Estimates, from a fitted model

The ML-estimated energy of formation of Yb8Ge7 is -0.8 eV/atom.

The ML-estimated energy of formation of HoO is -3.1 eV/atom.

The ML-estimated energy of formation of LuCu3Te3 is -0.64 eV/atom.

The ML-estimated energy of formation of La1.96Y0.04C2.931 is -0.37 eV/atom.